Machine-learning estimates, not calculations

monoclinic ZrO2, Cl at an interstitial site directly beside an extra Cu atom between lattice sites by ML-estimated HSE06 -> binding energy of the +1 complex 0.45 eV
cubic Sc2O3, extra, interstitial Li atom beside N in place of one O atom by estimated HSE06 -> complex binding energy, N_O(+1) + Li_i(+1) → N_O–Li_i(+2) -0.12 eV
α-Al2O3, I at a site normally held by O adjacent to substitutional Cl on the O site by ML-estimated HSE06 -> charge-neutral pair binding energy 2.19 eV
β-Ga2O3 in C2/m, one C atom in place of a host O atom as a nearest neighbour of a single Nb atom replacing Ga by estimated HSE06 -> binding energy (Fermi level at mid-gap) -0.53 eV
rutile SnO2, substitutional Cl on the O site and Ta occupying one Sn site side by side by estimated HSE06 -> binding energy (positive if they attract) (between neutral defects) -0.48 eV
HfZrO4 in Pc, empty Zr lattice site paired with the Zr-on-O substitution at nearest-neighbour distance, an ordered alloy by ML-HSE06 -> binding energy of the -3 complex 2.92 eV
HfSiO4 in I41/amd, one N atom in an interstitial position with In at a site normally held by Si as its nearest neighbour by surrogate HSE06 -> energy lowering upon pairing, In_Si(-1) + N_i(-1) → In_Si–N_i(-2) -0.22 eV
wurtzite AlN, As_N substitutional defect adjacent to the Y-on-Al substitution by surrogate HSE06 -> neutral complex dissociation energy -0.19 eV